Values estimated by a neural network for known or invented materials:

ML-r²SCAN+rVV10 shifted to the HSE06 gap run on monoclinic NaTePO4 (space group P2_1/m) finished: Δn(589 nm) = 0.182
ML-r²SCAN+rVV10 and HSE06 run on hexagonal Tl6ZnSe4 (space group P6_3mc) finished: maximum clamped-film piezoelectric constant e31,f = 0.37 C/m2
ML-r²SCAN run on monoclinic Be3SeS2 (space group Cc), T = 300 K finished: percent 4-phonon contribution to τ⁻¹ of heat-carrying phonons = 3.26
ML-r²SCAN+rVV10 run on orthorhombic KCsAl2Cl8 (space group Pnn2) finished: c-axis electron effective mass = 0.46 m₀
ML-r²SCAN run on Mg3Ga2N4 (space group C2/c), at 300 K finished: percent 4-phonon contribution to τ⁻¹ of heat-carrying phonons = 8.9
ML-r²SCAN run on AgPd5PtAu2 (space group P-1) finished: ratio of absorption cross-section to particle volume for a small sphere suspended in water at wavelengths of 400 to 700 nm = 17.8 μm²/μm³
ML-r²SCAN+rVV10 and r²SCAN run on orthorhombic Ag3TaTe2Se2 (space group Cmm2) finished: maximum energy harvesting figure of merit = 0.20 GPa
ML-r²SCAN+U run on trigonal CdZnNiF6 (space group P-31c) finished: paramagnetic Curie temperature θp = -3 K
ML-HSE06 run on Cd4GeS6 (space group Cc) finished: estimated smallest direct band-gap energy Eg,dir = 2.36 eV
ML-r²SCAN run on Y3Cu2In3 (space group P-62m), (10-10) surface finished: isotropic part of the surface stress tensor (positive for tension) = 0.77 N/m
ML-r²SCAN run on orthorhombic Ba3Co2Ni4P6 (space group Immm) finished: μ0M = 0.025 T
ML-r²SCAN+rVV10 run on monoclinic Cs2H14C16S4N2O5 (space group C2) finished: vibrational free energy F_vib at T = 200 K = 167.4 meV/atom
ML-r²SCAN+U+rVV10 run on monoclinic CoWO3(SeO4) (space group P2_1) finished: μ0M = 0.001 T
ML-r²SCAN run on trigonal ordered Cd0.25Mg0.75O (space group P3m1) finished: n_max − n_min = 0.042
ML-r²SCAN run on rhombohedral Ba4ZnCu2Ag8Sn2 (space group R-3m) finished: Fermi-level density of states = 0.372 per eV per atom
ML-r²SCAN run on hexagonal Co5InSn3 (space group P6_3/mcm) finished: vibrational free energy F_vib at T = 600 K = -166 meV/atom
ML-r²SCAN run on monoclinic FrBaAg2Se4 (space group P2/m) finished: calculated density = 6.08 g/cm3
ML-r²SCAN run on Ir2VSn (space group I4/mmm) finished: transverse speed of sound = 2.64 km s⁻¹
ML-r²SCAN run on monoclinic Zn2In6Pt (space group C2/m) finished: C44 = 18.6 GPa
ML-r²SCAN+rVV10 run on La6SbAs2Te3 (space group C2/m) finished: ρ0λ product = 29.8 ×10⁻¹⁶ Ω m²
ML-r²SCAN+rVV10 run on Tl2ZnCl2F2 (space group I4/mmm) finished: energy separation between the two highest valence bands = 0.229 eV
ML-r²SCAN+U run on trigonal Ca3CoTi2O9 (space group P-3m1) finished: maximum phonon wavenumber = 875 cm⁻¹
ML-r²SCAN run on rhombohedral Sc3Ga3SiNiGe (space group R3m) finished: spectral reflectance R(λ) at 450 nm = 49.6 %
ML-r²SCAN run on orthorhombic MgAl3SiP5 (space group C222) finished: ionic dielectric constant = 2.14